A fitted model's guesses for possibly hypothetical materials (not first-principles results):

| crystal | functional | remark | work of separation [J/m²] |
|---|---|---|---|
| Fe(110)/Al-ended Ti₂AlC(0001) | ML-r2SCAN+rVV10 | this method failed a lab check | 3.87 |
| Ir(001)/WSi₂(001) | ML-r2SCAN+rVV10 | this method failed a lab check | 5.55 |